A fitted model's guesses for materials that may not exist (not calculations):

[ML-r2SCAN+rVV10] P-3m1 BaMg2P2(0001) on R-3m Bi2Te3(0001) (remark: this method failed a lab check): work of separation = 0.42 J/m2
[ML-HSE06 hybrid DFT] rhombohedral Ho4Sr3O9 (R32): electronic contribution to the dielectric constant = 3.50
[ML-r2SCAN+rVV10] ScCd4In3As4Se4 (P63/mmc): effective mass of a hole (m*h) = 0.46 mₑ
[ML-r2SCAN meta-GGA] tetragonal Zn3PdRh2 (P4/mmm): estimated band gap = 0.00 eV
[ML-r2SCAN meta-GGA] monoclinic Y4CO3 (P2/c): estimated band gap = 0.00 eV
[ML-r2SCAN+rVV10] amorphous Mg50Ni29Nb21 oxide (remark: a learned potential made the glass): volumetric mass density = 4.32 g/cc
[ML-r2SCAN meta-GGA] MgV6Cr24Fe3 (F-43m): modulus of elasticity in shear = 95 GPa
[ML-r2SCAN and r2SCAN+rVV10] orthorhombic GaYBa2Te5 (Cmc21): static dielectric constant ε0 = 14.0